Within ML-HSE06, O on Te's site in Cu2CdGeTe2Se2 [Fmm2] (remark: further charges may be stable) is found to have a (0/1−) acceptor level below the conduction band of 0.0 eV.
Substitutional Si on the P site in monoclinic zinc diphosphide [P2₁/c] was studied in ML-DD-RSH-CAM (remark: further charges may be stable), where its (0/1−) acceptor level below the conduction band equals 0.7 eV.
Within ML-HSE06, interstitial N in B2(CN2)3 [C2/m] (remark: further charges may be stable) is found to have a (0/1−) acceptor level below the conduction band of 2.1 eV.
Se on Ca's site in CaZn3Se4 [P-4m2] was studied in ML-r2SCAN+rVV10 with HSE06 band edges (remark: further charges may be stable), where its (0/1−) acceptor level below the conduction band equals 0.7 eV.
Cl on O's site in SrVO2(SeO3)F [Pbca] was studied in ML-r2SCAN with HSE06 band edges (remark: further charges may be stable), where its (0/1−) acceptor level below the conduction band equals 0.9 eV.
Interstitial F in YHfMgF9 [Cc] was studied in ML-HSE06 (remark: further charges may be stable), where its (0/1−) acceptor level below the conduction band equals 6.6 eV.
Within ML-HSE06, substitutional Ga on the Si site in monoclinic ordered MgSiAs₁.₅P₀.₅ [C2] (remark: further charges may be stable) is found to have a (0/1−) acceptor level below the conduction band of 1.8 eV.
Within ML-r2SCAN with HSE06 band edges, Co on Mg's site in Mg2Ge2SbP3 [C2] (remark: further charges may be stable) is found to have a (0/1−) acceptor level below the conduction band of 0.4 eV.